tetragonal Sr₄As₂O(001) with a cubic LaMg(100) overlayer, lattice match 2
functional: ML-r2SCAN+rVV10
minimum distance across the interface d_min: 3.03 Å